ordered Ge0.5Sn0.5PO4 (C2/m, #12)
functional: ML-r2SCAN
effective hole mass: 2.4 m_0

Cu2BeO3 (Pmmn)
functional: ML-r2SCAN+U
effective hole mass: 1.9 m_0

BaAgW2O8 (P-1, #2)
functional: ML-r2SCAN
effective hole mass: 2.3 m_0

Cs3GeSe3 (C2/c, #15)
functional: ML-r2SCAN+rVV10
effective hole mass: 2.4 m_0

ordered Li2Sn0.5Ge0.5Se3 (P1, #1)
functional: ML-r2SCAN+rVV10
effective hole mass: 1.3 m_0

O10H16Br6In2P2 (Pm)
functional: ML-r2SCAN+rVV10
effective hole mass: 5 m_0

IrCuCdH6 (C2, #5)
functional: ML-r2SCAN
effective hole mass: 0.7 m_0

CrMoRhWF14 (Cm, #8)
functional: ML-r2SCAN+U
effective hole mass: 14 m_0

FrSc(SO4)2 (P-3, #147)
functional: ML-r2SCAN
effective hole mass: 8 m_0

Y3O3ClF2 (P-3m1, #164)
functional: ML-r2SCAN+rVV10
effective hole mass: 2.2 m_0

SbYZrO5 (C2/c, #15)
functional: ML-r2SCAN
effective hole mass: 1.5 m_0

BaYAgS3 (C2/m, #12)
functional: ML-r2SCAN+rVV10
effective hole mass: 0.7 m_0

Tm2CrS4 (Pca21, #29)
functional: ML-r2SCAN
effective hole mass: 2.5 m_0

YCu3O3 (Im-3, #204)
functional: ML-r2SCAN
effective hole mass: 4 m_0

KLuS2 (R-3m, #166)
functional: ML-r2SCAN+rVV10
effective hole mass: 0.8 m_0

C14H24CuN2O10S4 (P-1, #2)
functional: ML-r2SCAN+rVV10
effective hole mass: 14 m_0